Surrogate-model predictions

| crystal | space group | system | method | remark | result |
|---|---|---|---|---|---|
| bixbyite yttrium oxide | Ia-3 | vacancy-mediated S diffusion on the O sublattice, q=+2 | surrogate r²SCAN | - | migration barrier 1.87 eV |
| monoclinic zirconia | P2_1/c | complex formed by a F dopant on an O site and an O self-interstitial | estimated HSE | - | binding energy E_b (isolated defects minus complex) for F_O (q = +1) + O_i (q = -2) ⇌ (F_O–O_i) (q = -1) 1.12 eV |
| corundum (alumina) | - | complex formed by a Ga dopant on an Al site and a Se dopant on an O site | surrogate HSE | shallow levels aren't counted | ε(+1/0) − E_v 1.84 eV |
| α-quartz silica | P3_221 | complex formed by a B dopant on a Si site and an I dopant on an O site | surrogate HSE | shallow levels aren't counted | ε(+3/+2) − E_v 0.14 eV |
| 4H-silicon carbide | - | complex formed by a Cd dopant on a Si site and a Mg dopant on a Si site | ML-estimated HSE | shallow levels aren't counted | ε(-1/-2) − E_v 1.09 eV |
| beta-silicon nitride | P6_3/m | complex formed by a P dopant on a Si site and a Zr dopant on a Si site | ML-HSE | - | binding energy E_b (isolated defects minus complex) for P_Si (q = +1) + Zr_Si (q = 0) ⇌ (P_Si–Zr_Si) (q = +1) 0.28 eV |
| BN | F-43m | Hf on B's site next to Mg on B's site | ML-HSE | - | binding energy E_b (isolated defects minus complex) for Hf_B (q = 0) + Mg_B (q = -1) ⇌ (Hf_B–Mg_B) (q = -1) 0.45 eV |
| polar orthorhombic hafnium oxide | Pca2_1 | complex formed by a Mn dopant on a Hf site and an Y dopant on a Hf site | ML-estimated HSE | shallow levels aren't counted | ε(+1/0) − E_v 0.85 eV |
| gallium arsenide (GaAs) | - | complex formed by an Al dopant on a Ga site and a B dopant on a Ga site | surrogate HSE | - | binding energy E_b (isolated defects minus complex) for Al_Ga (q = 0) + B_Ga (q = 0) ⇌ (Al_Ga–B_Ga) (q = 0) -0.02 eV |
| rutile titanium dioxide | P4_2/mnm | complex formed by an As dopant on a Ti site and a Se dopant on an O site | surrogate HSE | shallow levels aren't counted | ε(+1/-1) − E_v 2.81 eV |
| beta-gallium oxide | - | complex formed by a Te dopant on an O site and an O self-interstitial | ML-HSE | - | binding energy E_b (isolated defects minus complex) for Te_O (q = +2) + O_i (q = +1) ⇌ (Te_O–O_i) (q = +3) 1.04 eV |
| garnet YAG | Ia-3d | interstitial Mo (Mo_i) diffusion, q=+1 | ML-estimated r²SCAN | - | migration barrier 1.02 eV |
| zinc-blende ZnS | F-43m | interstitial Si (Si_i) diffusion, q=0 | ML-predicted r²SCAN | - | migration barrier 0.78 eV |
| zinc-blende boron arsenide | - | complex formed by a Ca dopant on a B site and a B monovacancy | surrogate HSE | - | binding energy E_b (isolated defects minus complex) for neutral pair from neutral constituents 1.76 eV |
| wurtzite beryllium oxide | P6_3mc | vacancy-mediated C diffusion on the Be sublattice, q=0 | estimated r²SCAN | - | migration barrier 2.41 eV |
| zircon-type ZrSiO4 | - | complex formed by a Ba dopant on a Zr site and interstitial N | ML-HSE | shallow levels aren't counted | ε(-2/-3) − E_v 4.14 eV |
| gallium nitride (GaN) | - | complex formed by a Mg dopant on a Ga site and interstitial H | ML-HSE | - | binding energy E_b (isolated defects minus complex) for neutral pair from neutral constituents 4.18 eV |
| bixbyite indium oxide | Ia-3 | complex formed by a Ca dopant on an In site and a Te dopant on an O site | estimated HSE | - | binding energy E_b (isolated defects minus complex) for Ca_In (q = -1) + Te_O (q = 0) ⇌ (Ca_In–Te_O) (q = -1) 0.22 eV |
| IGZO (InGaZnO4) | P2/m | complex formed by a Sn dopant on a Ga site and a Ta dopant on a Ga site, chemically ordered alloy | ML-estimated HSE | - | binding energy E_b (isolated defects minus complex) for neutral pair from neutral constituents -0.5 eV |
| 2H-tungsten diselenide | P6_3/mmc | complex formed by a Cl dopant on a Se site and a Te dopant on a Se site | surrogate HSE | shallow levels aren't counted | ε(+1/0) − E_v 1.29 eV |
| zircon-type hafnium silicate | I4_1/amd | interstitial Mo (Mo_i) diffusion, q=+3 | estimated r²SCAN | - | migration barrier 1.07 eV |
| 2H-tungsten disulfide | - | complex formed by a B dopant on a W site and a S monovacancy | estimated HSE | - | binding energy E_b (isolated defects minus complex) for B_W (q = 0) + V_S (q = 0) ⇌ (B_W–V_S) (q = 0) 1.24 eV |
| zinc-blende Si0.5Ge0.5 | - | complex formed by an As dopant on a Si site and a N dopant on a Si site, chemically ordered alloy | ML-estimated HSE | shallow levels aren't counted | ε(+2/+1) − E_v 0.06 eV |
| C | Fd-3m | B on C's site next to interstitial Cu | estimated HSE | shallow levels aren't counted | ε(0/-1) − E_v 4.76 eV |
| cubic calcium fluoride | - | complex formed by a W dopant on a Ca site and a Zn dopant on a Ca site | ML-HSE | - | binding energy E_b (isolated defects minus complex) for neutral pair from neutral constituents 0.48 eV |
| silicon (Si) | - | complex formed by a substitutional Ru dopant and interstitial Cr | surrogate HSE | - | binding energy E_b (isolated defects minus complex) for Ru_Si (q = 0) + Cr_i (q = +1) ⇌ (Ru_Si–Cr_i) (q = +1) 0.82 eV |
| germanium (Ge) | - | complex formed by a substitutional Zn dopant and interstitial H | surrogate HSE | - | binding energy E_b (isolated defects minus complex) for neutral pair from neutral constituents 1.77 eV |
| aluminum nitride (AlN) | - | interstitial Ta (Ta_i) diffusion, q=+1 | surrogate HSE | - | migration barrier 1.94 eV |
| magnesium oxide (MgO) | - | complex formed by a B dopant on a Mg site and a Mn dopant on a Mg site | ML-estimated HSE | - | binding energy E_b (isolated defects minus complex) for B_Mg (q = 0) + Mn_Mg (q = 0) ⇌ (B_Mg–Mn_Mg) (q = 0) 1.39 eV |
| zinc-blende AlAs | F-43m | vacancy of As next to interstitial F | ML-estimated HSE | - | binding energy E_b (isolated defects minus complex) for Fermi level at the conduction band minimum 0.66 eV |
| zinc-blende InP | F-43m | O on P's site next to Si on P's site | ML-estimated HSE | - | binding energy E_b (isolated defects minus complex) for neutral pair from neutral constituents 1.56 eV |
| ordered Hf0.5Zr0.5O2 | Pc | complex formed by a K dopant on a Hf site and an Y dopant on a Zr site, chemically ordered alloy | ML-HSE | - | binding energy E_b (isolated defects minus complex) for neutral pair from neutral constituents 0.73 eV |